Machine-learning estimates, not calculations

| Crystal | Functional | Remark | Work of separation (WoS) [J/m2] |
|---|---|---|---|
| Im-3m Li(110) on I4/mmm Li2CN2(101) | ML-r²SCAN+rVV10 | this method failed a lab check: work of separation | 0.4 |
| scheelite-type CaWO₄(101)/trigonal Sm₂O₂S(0001) | ML-r²SCAN+rVV10 | - | 1.03 |
| orthorhombic Si₂N₂O(110)/monoclinic Lu₂WO₆(001) | ML-r²SCAN+rVV10 | - | 2.09 |
| ζ-Fe2N-type V₂C(110)/cubic YbHg(110) | ML-r²SCAN+rVV10 | - | 2.66 |
| P4/mmm NbRu(111) on R-3m RbTbS2(10-14) | ML-r²SCAN+rVV10 | this method failed a lab check: work of separation | 1.86 |
| cubic Nb₃Ge(100)/hexagonal Li₃P(0001) | ML-r²SCAN+rVV10 | this method failed a lab check: work of separation | 1.76 |
| rhombohedral Ni₃Se₂(101̄1)/hexagonal PdTe(101̄0) | ML-r²SCAN+rVV10 | - | 0.82 |
| tetragonal CrO₂(101)/cubic Ir(111) | ML-r²SCAN+rVV10 | - | 2.12 |